Machine-learning estimates for known or invented materials (not simulated directly):

According to ML-HSE06 with spin–orbit coupling, ZnSe0.8125Te0.1875/GaAs0.9375P0.0625 on GaAs(001) (remark: this method failed a lab check) has an electron barrier from the first layer into the second of -0.12 eV.

According to ML-DFT-r2SCAN, CaIr2Sb2 [P4/nmm] has a shear modulus of 29.7 GPa.

At the ML model of a dielectric-dependent hybrid with spin–orbit coupling level, BiAl0.75Sc0.25O3/K0.5Ag0.5NbO3 on LSAT(001) (remark: this method failed a lab check) shows a hole barrier from the first layer into the second of 0.13 eV.

According to ML-r2SCAN with HSE06 band edges, Sb-site S in trigonal AgAl3Sb2Se2 [P-3m1] (remark: further charges may be stable) has a transition level above valence band (0/-1) of 1.23 eV.

At the ML model of a dielectric-dependent hybrid with spin–orbit coupling level, the La0.5Bi0.5Al0.5Sc0.5O3/Pb0.5Sr0.5ZrO3 heterojunction, pseudomorphic on Sr0.5Pb0.5TiO3(001) (remark: this method failed a lab check) shows a hole barrier from the first layer into the second of -0.39 eV.

At the ML-DFT-r2SCAN level, rhombohedral PdP4 [R-3m] shows a bulk modulus of 100 GPa.

According to ML-r2SCAN with HSE06 band edges, Sr on Rb's site in RbTaO3 [C2/m] (in the growth that favours it most) (remark: further charges may be stable) has a formation energy with Fermi level in mid gap of -1.05 eV.

At the ML-DFT-r2SCAN level, hexagonal Y3Mg3RhPt2 [P-62m] shows a plasma frequency of 3.31 eV.

At the ML-r2SCAN with HSE06 band edges level, Ru2P/ZnS(110) (remark: this method failed a lab check) shows an electron barrier of 1.45 eV.

According to ML-r2SCAN+rVV10 on a learned potential's paths, S migration by the vacancy mechanism in SmGaSb6S12 [P-1] (charge: -2, path: the easiest) has a migration barrier of 0.88 eV.

According to ML-r2SCAN+rVV10, glassy Hf0.58P0.23W0.12Si0.07O2.23 (remark: a learned potential made the glass) has a Young's modulus of 81 GPa.

According to ML-HSE06 with spin–orbit coupling, the Ga0.625Al0.375N/Al0.8125In0.1875N heterojunction, pseudomorphic on GaN(10−10) (remark: this method failed a lab check) has an electron barrier from the first layer into the second of -0.13 eV.

According to ML-DFT-r2SCAN, the (11-1) surface of monoclinic BaGaThN3 [C2/c] (from the bulk band edges) has an ionization potential of 2.75 eV.

At the ML-DFT-HSE06 level, monoclinic Ra2IrSnSi2O10 [P2_1/c] shows a static permittivity of 10.7.

At the ML-DFT-PBEsol level, a neutral S vacancy defect in triclinic Na6Zn6V5SbS24 [P1] (μ_S at the S-rich limit) shows a defect formation energy of 0.44 eV.

According to ML-r2SCAN+rVV10, the Cd(0001)/CuAl2-type Ta2Si(101) interface (remark: this method failed a lab check) has a work of separation of 2.22 J/m².

At the ML-r2SCAN+U level, triclinic Ho5Zn2Cl9 [P-1] shows a hole mass of 2.17 m_e.

At the ML-r2SCAN+U level, monoclinic SrYSeO5 [C2/c] shows an energy of formation of -2.44 eV per atom.

At the ML-r2SCAN+rVV10 level, amorphous Si84P10Al6 oxide (remark: a learned potential made the glass) shows a Young's modulus of 66 GPa.

At the ML-DFT-r2SCAN level, the (0001) surface of ScAl13N14 [P3] shows an ionization potential of 5.20 eV.

According to ML-DFT-r2SCAN, a neutral Ti vacancy in Zr2Ti3Ru [R-3m] (Ti-rich) has a defect formation energy of 2.61 eV.

At the ML model of a learned potential level, amorphous Ge22Se53Te25 shows a density of 4.43 g/cm³.

At the ML-r2SCAN+rVV10 level, rhombohedral Cs3Sc2Br9 [R-3c] shows a predicted band gap of 3.43 eV.

At the ML-DFT-r2SCAN level, Sr/F-terminated diamond(110) shows an interface energy of -5.98 J/m².